Calculated results with some random noise added

At the approximate HSE06 level, La on Hf's site next to interstitial H in HfZrO4 (Pc) (an ordered alloy) shows a charge-conserving binding energy for La_Hf(-1) + H_i(-1) → La_Hf–H_i(-2) of 0.72 eV. At the approximate HSE06 level, a nearest-neighbor pair of zinc substituting for indium and a titanium atom occupying an indium site in bixbyite In2O3 shows a binding energy for Ti_In(+1) + Zn_In(0) → Ti_In–Zn_In(+1) of -0.19 eV. At the approximate HSE06 level, N substituting for Si next to an O interstitial in diamond cubic Si (Fd-3m) shows a complex binding energy with E_F at the conduction band's bottom of 1.07 eV. At the approximate HSE06 level, the B-on-Si substitution and the H_i defect side by side in β-Si3N4 shows a binding energy associated with B_Si(-1) + H_i(+1) → B_Si–H_i(0) of 1.51 eV. At the approximate HSE06 level, substitutional O on the C site and a vacant C site on neighbouring sites in 4H-SiC shows a complex binding energy, O_C(0) + v_C(-1) → O_C–v_C(-1) of 2.17 eV. At the approximate HSE06 level, a complex of Al substituting for Zn and substitutional Al on the Zn sublattice in zinc-blende ZnS (F-43m) shows a binding energy with pair and constituents neutral of 0.02 eV. According to approximate HSE06, a nearest-neighbor pair of a copper interstitial and nitrogen in place of one oxygen atom in alpha-Al2O3 (remark: the host may rearrange around N_O–Cu_i(-2); the host may rearrange around Cu_i(-1)) has a Fermi-level-dependent binding energy at the conduction band's bottom of 0.83 eV. At the approximate HSE06 level, Si on Zr's site next to Ti on Zr's site in m-ZrO2 shows a binding energy of the complex formed via Si_Zr(0) + Ti_Zr(-1) → Si_Zr–Ti_Zr(-1) of 0.51 eV.